Surrogate-model predictions

We ran estimated r2SCAN+rVV10 on V3B4(001) with a Pt2B(0001) overlayer and found that its interface separation energy is 4.5 J/m². We ran estimated r2SCAN+rVV10 on Pm-3m VRh3(110) on P-4m2 CdZnTe2(112) [zincblende (110)] (remark: this method failed a lab check: work of separation) and found that its interface separation energy is 2.24 J/m². When FeAl3Si2(001) with a TiN(100) overlayer is calculated with estimated r2SCAN+rVV10, the interface separation energy is 2.14 J/m². When SrMg2As2(10-11) with a NiGe(001) overlayer is calculated with estimated r2SCAN+rVV10 (remark: this method failed a lab check: work of separation), the interface separation energy is 1.05 J/m². When SrMg2Sb2(0001) with a CuTe(001) overlayer is calculated with estimated r2SCAN+rVV10 (remark: this method failed a lab check: work of separation), the interface separation energy is 0.45 J/m². We ran estimated r2SCAN+rVV10 on KSnAs(10-10) with a Ba2ZnN2(001) overlayer and found that its interface separation energy is 1.02 J/m². We ran estimated r2SCAN+rVV10 on the Al(111)/WSi2(110) interface (remark: this method has passed no lab check, and failed one on pairs that react) and found that its work of interfacial separation per unit area is 2.84 J/m². We ran estimated r2SCAN+rVV10 on Ag4SiO4(111) with a Cs2ZrCl6(110) overlayer and found that its interface separation energy is 0.39 J/m². We ran estimated r2SCAN+rVV10 on Y(0001) on Mo2C(110) (ζ-Fe2N structure) (remark: this method has passed no lab check, and failed one on pairs that react) and found that its work of interfacial separation per unit area is 3.62 J/m². When Ac(111) with a NiGe(101) overlayer is calculated with estimated r2SCAN+rVV10, the interface separation energy is 2.78 J/m². When Im-3m W(110) on Pnma BaCeO3(010) is calculated with estimated r2SCAN+rVV10 (remark: this method failed a lab check: work of separation), the interface separation energy is 1.71 J/m². When AlP(111)A with a cubic ZnS(111)B overlayer is calculated with estimated r2SCAN+rVV10, the interface separation energy is 2.34 J/m². When V6Si5(010) with a LuMg(100) overlayer is calculated with estimated r2SCAN+rVV10, the interface separation energy is 3.46 J/m². When Y3TaO7(100) with an YbHg(110) overlayer is calculated with estimated r2SCAN+rVV10 (remark: this method failed a lab check: work of separation), the interface separation energy is 1.66 J/m². We ran estimated r2SCAN+rVV10 on Fm-3m Rb2SnCl6(110) on R3m Sb2TeSe2(0001) and found that its interface separation energy is 0.19 J/m². We ran estimated r2SCAN+rVV10 on YPd3(111) with an YSi(010) overlayer and found that its interface separation energy is 2.43 J/m².